Machine-learning estimates, not calculations

When a pair made of a Hf vacancy defect and a vanadium interstitial defect in ferroelectric orthorhombic HfO2 is calculated with surrogate DFT-HSE06 (remark: shallow levels aren't counted), the (+1/-1) level relative to the valence band maximum is 1.6 eV.